Estimated by a model fitted to DFT

We ran estimated HSE06 on vanadium on the Si site paired with Bi on the C site in 4H-SiC (remark: shallow levels aren't counted) and found that its E(0/+) - E_VBM is 1.55 eV.
We ran surrogate HSE06 on the H–Li complex (Hᵢ–Li(Hf)) in monoclinic HfO₂ (remark: shallow levels aren't counted) and found that its E(0/+) - E_VBM is 0.77 eV.
We ran estimated HSE06 on the P–Fe complex (P(Al)–Fe(Al)) in AlN (remark: shallow levels aren't counted) and found that its E(+/2+) - E_VBM is 2.1 eV.